{"formula": "(TlO)2F4·3H2O", "sg": "C2/c", "xc": "ML-r²SCAN+U+rVV10 and HSE06", "static dielectric constant κ": 8}
{"formula": "Al₅As₃Se₃", "sg": "Pmm2", "xc": "ML-HSEsol", "static dielectric constant κ": 9}
{"formula": "Ca2GaRuN6", "sg": "P21/c", "xc": "ML-r2SCAN", "ΔHf [eV atom⁻¹]": -0.4}
{"formula": "phosphorus tribromide", "sg": "Pnma", "xc": "ML-HSE06+D3", "predicted E_gap [eV]": 4.0}
{"formula": "silver aluminum oxide", "sg": "Pna2₁", "case": "neutral Al-site vacancy (VAl), Al-rich limit", "xc": "ML-r2SCAN", "defect formation energy [eV]": 11.2}
{"formula": "K₀.₅Na₀.₅Ta₀.₅Sb₀.₅O₃/AgSbO₃ interface on Ba₀.₅Pb₀.₅TiO₃(001)", "xc": "an ML model of a dielectric-dependent hybrid + spin-orbit coupling", "remark": "this method failed a lab check", "conduction-band edge of the second layer above that of the first layer [eV]": -3.1}
{"formula": "SnRh₂MgO₆", "sg": "R3", "xc": "ML-HSE06", "high-frequency relative permittivity": 5.8}
{"formula": "SnBa₂O₃", "sg": "P2₁/c", "xc": "ML-r²SCAN+rVV10", "ΔHf [eV atom⁻¹]": -2.5}